Approximate values from a learned model for real and hypothetical materials:

1. Hg₃GeCl₈ (space group R3̄m): ML-r2SCAN+rVV10 shifted to the HSE06 gap real part of the refractive index at 589 nm with the electric field perpendicular to c 2.17
2. NH₄MgCl₃ (space group P6₃): ML-r2SCAN+rVV10 shifted to the HSE06 gap real part of the refractive index at 589 nm with the electric field perpendicular to c 1.68
3. RbAgPo (space group P4/nmm): ML-r2SCAN shifted to the HSE06 gap with spin–orbit coupling real part of the refractive index at 589 nm with the electric field perpendicular to c 2.92
4. ThCu₂NpO₂Te₂ (space group P4mm): ML-r2SCAN shifted to the HSE06 gap real part of the refractive index at 589 nm with the electric field perpendicular to c 3.26